Predictions of a model fitted to DFT (not simulated directly):

According to ML-r²SCAN+rVV10, a (11-20)-oriented surface of Cl8CsNaTl2 (space group No. 166) has a surface energy of 0.15 J/m².